Estimated by a model fitted to DFT

cubic HfB<sub>12</sub> (110) grown on CsCl-type TmTl (110) by estimated r2SCAN+rVV10 => ideal work of separation 3.36 J m⁻²
tetragonal TiAl (110) grown on tetragonal YSi<sub>2</sub> (001) by estimated r2SCAN+rVV10 => ideal work of separation 3.65 J m⁻²
P-6m2 WC(10-10) on Pnma SrRuO3(010) by estimated r2SCAN+rVV10 => ideal work of separation 2.52 J m⁻²
B20 PdGa (111) grown on antiperovskite Ti<sub>3</sub>InN (111) by estimated r2SCAN+rVV10 => ideal work of separation 3.33 J m⁻²
P63mc CdSe(11-20) on Fm-3m ZrO2(110) by estimated r2SCAN+rVV10 => ideal work of separation 0.64 J m⁻²
cubic Mo<sub>3</sub>Ge (110) grown on tetragonal Mo<sub>5</sub>Ge<sub>3</sub> (110) by estimated r2SCAN+rVV10 => ideal work of separation 4.95 J m⁻²
orthorhombic NiGe (101) grown on fcc Pt (111) by estimated r2SCAN+rVV10 => ideal work of separation 3.74 J m⁻²
half-Heusler YPtSb (110) grown on tetragonal BAsO<sub>4</sub> (100) by estimated r2SCAN+rVV10 => ideal work of separation 1.92 J m⁻²
orthorhombic CaAg (001) grown on MAX-phase Ti<sub>2</sub>GaN (0001) by estimated r2SCAN+rVV10 => ideal work of separation 2.39 J m⁻²
P6/mmm MgB2(10-11) on Fd-3m YNi2(111) by estimated r2SCAN+rVV10 => ideal work of separation 3.13 J m⁻²
P63/mmc V2AlC(0001) on R-3c Zr3O(11-23) by estimated r2SCAN+rVV10 => ideal work of separation 4.11 J m⁻²
bcc Li (111) grown on L12 Ni<sub>3</sub>Si (100) by estimated r2SCAN+rVV10 => ideal work of separation 2.64 J m⁻²
rhombohedral CuAlO<sub>2</sub> (01-12) grown on delafossite CuCrO<sub>2</sub> (01-12) by estimated r2SCAN+rVV10 => ideal work of separation 2.42 J m⁻²
hexagonal CdSe (10-10) grown on tetragonal TlInTe<sub>2</sub> (100) by estimated r2SCAN+rVV10 => ideal work of separation 0.29 J m⁻²
Fm-3m AcH2(111) on Fd-3m LiGa(111) by estimated r2SCAN+rVV10 => ideal work of separation 1.29 J m⁻²
monoclinic CoGe (110) grown on orthorhombic ScSi (001) by estimated r2SCAN+rVV10 => ideal work of separation 2.99 J m⁻²
Cu<sub>3</sub>Au (111) bonded to BN (110) (zinc blende structure) by estimated r2SCAN+rVV10 (remark: this method failed its lab check) => ideal work of separation 1.14 J m⁻²
rhombohedral Ba<sub>2</sub>BiSbO<sub>6</sub> (11-20) grown on orthorhombic LaYO<sub>3</sub> (100) by estimated r2SCAN+rVV10 => ideal work of separation 2.03 J m⁻²
P63/mmc Nb2AlC(0001) on P-31c Ti3O(10-10) by estimated r2SCAN+rVV10 => ideal work of separation 4.09 J m⁻²
C2/m TaAs2(20-1) on Pnma Ca2GeO4(100) by estimated r2SCAN+rVV10 (remark: this method failed a lab check: work of separation) => ideal work of separation 0.6 J m⁻²
1T-PtTe<sub>2</sub> (0001) grown on hexagonal Hf<sub>2</sub>S (0001) by estimated r2SCAN+rVV10 => ideal work of separation 2.28 J m⁻²
orthorhombic ZrTe<sub>5</sub> (010) grown on fluorite CaF<sub>2</sub> (111) by estimated r2SCAN+rVV10 (remark: this method failed a lab check: work of separation) => ideal work of separation 0.18 J m⁻²
tetragonal WSi<sub>2</sub> (101) grown on bcc W (100) by estimated r2SCAN+rVV10 => ideal work of separation 4.93 J m⁻²
α-B<sub>6</sub>O (0001) grown on palmierite-type Ba<sub>3</sub>P<sub>2</sub>O<sub>8</sub> (0001) by estimated r2SCAN+rVV10 => ideal work of separation 0.46 J m⁻²
tetragonal MnAl (001) grown on fcc Cu (111) by estimated r2SCAN+rVV10 => ideal work of separation 3.14 J m⁻²
cubic TmAu (111) grown on rhombohedral CaCN<sub>2</sub> (11-20) by estimated r2SCAN+rVV10 (remark: this method failed a lab check: work of separation) => ideal work of separation 1.13 J m⁻²
Cmcm Zr3AlN(010) on Immm Nb3B4(001) by estimated r2SCAN+rVV10 => ideal work of separation 4.61 J m⁻²
rock-salt InTe (100) grown on trigonal PtS<sub>2</sub> (0001) by estimated r2SCAN+rVV10 (remark: this method failed a lab check: work of separation) => ideal work of separation 0.39 J m⁻²
CrB-type TaB (010) grown on cubic CdF<sub>2</sub> (110) by estimated r2SCAN+rVV10 (remark: this method failed a lab check: work of separation) => ideal work of separation 2.89 J m⁻²
P-6m2 MoP(10-10) on Fm-3m BaS(100) by estimated r2SCAN+rVV10 (remark: this method failed a lab check: work of separation) => ideal work of separation 0.68 J m⁻²
bcc Na (100) grown on cubic LuRh<sub>2</sub> (110) by estimated r2SCAN+rVV10 => ideal work of separation 1.56 J m⁻²
pyrite-type PdAs<sub>2</sub> (111) grown on trigonal Sc<sub>2</sub>C (0001) by estimated r2SCAN+rVV10 => ideal work of separation 3.24 J m⁻²